We used a machine-learned model to estimate what the named method would give for every value below; these are not calculations or measurements. Some random noise has been added.

The predicted energy of segregation (dopant at the optimal interface site minus dopant in the semiconductor) for Cu3Se2 on Si(001) with Zr at an interstitial site at the interface (remark: an idealized interface), using ML-estimated r2SCAN, is -2.8 eV.
Turning to a single B atom replacing Si at the interface between Y3Ge5 and Si(111) (remark: an idealized interface), the ML-estimated r2SCAN bulk-to-interface transfer energy (dopant energy at the best interface site minus that in the semiconductor) amounts to -0.60 eV.
For an interface between Re and Si(001) containing B substituting for Si (remark: an idealized interface), the ML-estimated r2SCAN segregation energy per dopant atom is -1.2 eV.
The predicted segregation energy (energy change on moving the dopant from inside the semiconductor to its most stable interface site) for the Y2In/Si(111) heterointerface hosting one Zn atom in place of a host Si atom (remark: an idealized interface), using ML-estimated r2SCAN, is -2.1 eV.
Entry for substitutional P on the Si site at the interface between amorphous In0.9P0.1O1.6 and Si(001) (remark: an idealized interface; a learned potential made the glass): ML-estimated r2SCAN segregation energy (energy change on moving the dopant from inside the semiconductor to its most stable interface site) = -1.2 eV.
The segregation energy for one Zr atom in an interstitial position at the plane of contact between Nb3Ge and Ge(110) (remark: an idealized interface), according to ML-estimated r2SCAN, is about -3.20 eV.
Entry for a substitutional S atom placed at the Sb (arsenic type)-on-Si(001) interface (remark: an idealized interface): ML-estimated r2SCAN interfacial segregation energy (energy at the preferred interface site, taking the semiconductor interior as zero) = -1.98 eV.
When an interface between Ni2B and Si(111) containing the Nb_i defect (remark: an idealized interface) is treated with ML-estimated r2SCAN, the dopant segregation energy (best interface site relative to the semiconductor interior, negative if the interface is preferred) is -1.60 eV.
For B at an interstitial site at an interface site in the ZrPt3/Si(111) stack (remark: an idealized interface), we find the ML-estimated r2SCAN interface segregation energy to be -3.3 eV.
ML-estimated r2SCAN | Al at an interstitial site at the interface between amorphous TiO2 and Si(001) (remark: an idealized interface; a learned potential made the glass) | energy of segregation (dopant at the optimal interface site minus dopant in the semiconductor) | -3.55 eV
For a system consisting of an interface between Pt3Si and SiGe(001) containing interstitial S (remark: an idealized interface), the ML-estimated r2SCAN interface segregation energy (referenced to the dopant inside the semiconductor, negative if the best interface site attracts it) is -2.60 eV.
The ML-estimated r2SCAN result for the interface segregation energy (lowest-energy interface site minus semiconductor bulk site) of ScGe (CrB type) on Si(110) with the In_Si substitutional defect at the interface (remark: an idealized interface) is -1.59 eV.
